amorphous bismuth tantalum oxide (Ta/(Bi+Ta) = 0.21) by ML-r2SCAN (remark: a learned potential made the glass) => ε(0) 27.8
amorphous Zr51La30Al19 oxide by ML-r2SCAN (remark: a learned potential made the glass) => ε(0) 21.7
amorphous Si73B23Mg4 oxide by ML-r2SCAN (remark: a learned potential made the glass) => ε(0) 3.86
a-Hf-Nb-Al-O-N (cation ratio Hf:Nb:Al = 50:43:7, N/(N+O) = 0.5) by ML-r2SCAN (remark: a learned potential made the glass) => ε(0) 26.6
amorphous N84Zn10Ta6 oxide by ML-r2SCAN (remark: a learned potential made the glass) => ε(0) 7.9
amorphous Ge51Si10Se19Te20 by ML-r2SCAN (remark: a learned potential made the glass) => ε(0) 20.4
a-Hf-Mg-W-O-N (cation ratio Hf:Mg:W = 70:26:4, N/(N+O) = 0.66) by ML-r2SCAN (remark: a learned potential made the glass) => ε(0) 22.7
a-Si-P-O-N (cation ratio Si:P = 92:8, N/(N+O) = 0.44) by ML-r2SCAN (remark: a learned potential made the glass) => ε(0) 5.84